Crystal & Space group & Theory & Estimated VBM–CBM gap [eV] \\
\hline
Zn$_2$InNS$_2$ & Pca2$_1$, #29 & ML-r2SCAN+rVV10 & 1.42 \\
Sb3O(PO4)3 & P21/m & ML-r²SCAN & 2.39 \\
YSc$_2$SnCo & P4/mmm, #123 & ML-r²SCAN & 0.00 \\
Ba$_3$Ir$_2$Zn$_4$ & C2/m, #12 & ML-r²SCAN & 0.00 \\
(H$_5$O$_2$)$_2$(SeO$_4$) & P-42$_1$c, #114 & ML-r2SCAN+rVV10 & 5.19 \\
Ba$_{14}$Sn$_3$Bi$_3$N$_3$ & R-3m, #166 & ML-r2SCAN+rVV10 & 0.05 \\
IrSe2 & P-3m1 & ML-r2SCAN+D4 & 0.00 \\
Y2CoRhMg4 & Amm2 & ML-r²SCAN & 0.00 \\
Ce$_9$H$_{18}$Cl$_2$Te$_6$OS & P-1, #2 & ML-r2SCAN+rVV10 & 0.47 \\
PHSe$_2$ & P-1, #2 & ML-r2SCAN+rVV10 & 1.86 \\
AgAs6 & R-3 & ML-r²SCAN & 0.00 \\
NaGdGe$_{38}$Se$_8$S$_{32}$ & P-1, #2 & ML-r²SCAN & 1.27 \\